Values estimated by a neural network for real and hypothetical materials

Fr2YbCl4 (I4/mmm, tetragonal)
functional: ML-r2SCAN+rVV10
electron mass parallel to the c-axis: 0.36 mₑ

Bi2MnO4 (P4/ncc, tetragonal)
functional: ML-r2SCAN
electron mass parallel to the c-axis: 0.54 mₑ

Sr2VIrO6 (P31m, trigonal)
functional: ML-r2SCAN
electron mass parallel to the c-axis: 2.43 mₑ

LiScTeSe (P6_3mc, hexagonal)
functional: ML-r2SCAN+rVV10
electron mass parallel to the c-axis: 1.70 mₑ

Ca2CsSbS5 (Cmc2_1, orthorhombic)
functional: ML-r2SCAN+rVV10
electron mass parallel to the c-axis: 0.76 mₑ

Nd2Se2Te (Fddd, orthorhombic)
functional: ML-r2SCAN
electron mass parallel to the c-axis: 0.44 mₑ

Na2GeSb2 (Ibam)
functional: ML-r2SCAN
electron mass parallel to the c-axis: 0.45 mₑ

VTe6PdCl5 (R-3c, rhombohedral)
functional: ML-r2SCAN+rVV10
electron mass parallel to the c-axis: 1.22 mₑ

KGaSn2F8 (P-1)
functional: ML-r2SCAN
electron mass parallel to the c-axis: 0.90 mₑ

AgGaCl4 (P21/c)
functional: ML-r2SCAN+rVV10
electron mass parallel to the c-axis: 0.51 mₑ

YWN3 (Pmc2_1, orthorhombic)
functional: ML-r2SCAN
electron mass parallel to the c-axis: 0.87 mₑ

K2CaGeS4 (Pmn21)
functional: ML-r2SCAN
electron mass parallel to the c-axis: 0.67 mₑ

Co4Ge3PtF24 (P2, monoclinic)
functional: ML-r2SCAN+U+rVV10
electron mass parallel to the c-axis: 9.7 mₑ

BaMn(SbO4)2 (P-3, trigonal)
functional: ML-r2SCAN+U
electron mass parallel to the c-axis: 16.4 mₑ

Mg4Sn3O7 (P2_12_12_1, orthorhombic)
functional: ML-r2SCAN+rVV10
electron mass parallel to the c-axis: 1.11 mₑ

BeSnSbAs (R3m, rhombohedral)
functional: ML-r2SCAN+rVV10
electron mass parallel to the c-axis: 0.39 mₑ

AgPbSF (P4/nmm, tetragonal)
functional: ML-r2SCAN
electron mass parallel to the c-axis: 1.16 mₑ

Rb2SiTe3O12 (R-3m)
functional: ML-r2SCAN
electron mass parallel to the c-axis: 0.34 mₑ

CaBi2ZrO6 (R3)
functional: ML-r2SCAN
electron mass parallel to the c-axis: 0.77 mₑ

LaFe4Te4AuSe2 (Pbcm, orthorhombic)
functional: ML-r2SCAN+rVV10
electron mass parallel to the c-axis: 2.37 mₑ

ScAlP2O8 (R-3m, rhombohedral)
functional: ML-r2SCAN+rVV10
electron mass parallel to the c-axis: 9.1 mₑ

Sr(SeH)At (P6_3mc, hexagonal)
functional: ML-r2SCAN+rVV10
electron mass parallel to the c-axis: 0.38 mₑ

K3AgSe2 (R-3c, rhombohedral)
functional: ML-r2SCAN+rVV10
electron mass parallel to the c-axis: 0.29 mₑ

Ba6Al2P3N3 (Cmce, orthorhombic)
functional: ML-r2SCAN
electron mass parallel to the c-axis: 0.80 mₑ

K4NpSe5 (I4/m)
functional: ML-r2SCAN+rVV10
electron mass parallel to the c-axis: 4.3 mₑ

KHg2(TeO3)Cl3 (Cmc2_1, orthorhombic)
functional: ML-r2SCAN+rVV10
electron mass parallel to the c-axis: 1.30 mₑ

In2P3N7 (C2/c, monoclinic)
functional: ML-r2SCAN
electron mass parallel to the c-axis: 0.50 mₑ

VH6Se2 (C2/m, monoclinic)
functional: ML-r2SCAN+rVV10
electron mass parallel to the c-axis: 1.07 mₑ

Na2NiAuF7 (Pnma, orthorhombic)
functional: ML-r2SCAN+U
electron mass parallel to the c-axis: 6.5 mₑ

K3Sc3ZrSe8 (R-3m)
functional: ML-r2SCAN
electron mass parallel to the c-axis: 2.11 mₑ

Cs3MnO7 (C222_1, orthorhombic)
functional: ML-r2SCAN+U
electron mass parallel to the c-axis: 15.0 mₑ

Ba16MnZr7O32 (P4/mmm, tetragonal)
functional: ML-r2SCAN
electron mass parallel to the c-axis: 10.2 mₑ